Estimated by a model fitted to DFT

Calculations on Mg on Si's site next to Sn on Si's site in diamond cubic Si [Fd-3m] with ML-estimated DFT-HSE06 (remark: shallow levels aren't counted) yield a (0/-1) defect level above the top of the valence band of 0.69 eV.
Calculations on the Na–vacancy pair moving on the Y sublattice in bixbyite O₃Y₂ [No. 206] (q=-5) with estimated DFT-r2SCAN yield a migration barrier of 2.3 eV.
Calculations on diffusion of interstitial Mn in 4H-CSi [No. 186] (q=+2) with surrogate DFT-r2SCAN yield a migration barrier of 2.8 eV.
With ML-estimated DFT-HSE06, we obtain for C on Si's site next to Cd on Si's site in α-quartz SiO2 [P3221] (remark: shallow levels aren't counted) a (-1/-2) defect level above the top of the valence band of 3.19 eV.
With estimated DFT-HSE06, we obtain for the (Oᵢ–Mn_Hf) defect complex in ferroelectric orthorhombic HfO₂ (remark: shallow levels aren't counted) a (-1/-3) defect level above the top of the valence band of 2.53 eV.
With surrogate DFT-HSE06, we obtain for the (Mg_Zr–Fe_Zr) defect complex in monoclinic O₂Zr an Eb (neutral defects, energy released on pairing) of 0.66 eV.
With ML-predicted DFT-HSE06, we obtain for the (N_Ga–La_Ga) defect complex in α-GaN an Eb ((La_Ga–N_Ga)⁰ from La_Ga⁰ + N_Ga⁰, energy released on pairing) of 1.05 eV.
With ML-DFT-HSE06, we obtain for the (Sn_Al–Ca_Al) defect complex in alpha-Al₂O₃ [No. 167] an Eb (neutral defects, energy released on pairing) of 5.57 eV.
Calculations on the (Beᵢ–P_O) defect complex in β-Ga₂O₃ [No. 12] with ML-predicted DFT-HSE06 yield an Eb ((P_O–Beᵢ)⁺¹ from P_O⁻¹ + Beᵢ⁺², energy released on pairing) of 1.28 eV.
Calculations on the (Nᵢ–Hᵢ) defect complex in wurtzite AlN [No. 186] with ML-estimated DFT-HSE06 yield an Eb (neutral defects, energy released on pairing) of 3.86 eV.
With ML-DFT-HSE06, we obtain for Zn on In's site next to interstitial Cl in bixbyite In2O3 [Ia-3] an Eb (neutral defects, energy released on pairing) of 2.73 eV.
Calculations on diffusion of interstitial Nb in rock salt MgO [No. 225] (q=+5) with estimated DFT-r2SCAN yield a migration barrier of 3.6 eV.